Surrogate-model predictions

| Crystal | System | Theory | Long-range migration barrier [eV] |
|---|---|---|---|
| 3C-SiC | Ti_Si bound to a nearest-neighbour Si vacancy in the +2 charge state | ML-r2SCAN | 6.01 |